{"compound": "amorphous Al70Ba15P15 oxide", "method": "ML-r2SCAN+rVV10", "remark": "a learned potential made the glass", "density [g/cm³]": 3.36}
{"compound": "monoclinic YB3C6N12", "space_group": "Pm, no. 6", "method": "ML-r2SCAN", "hole mass [m_e]": 2.80}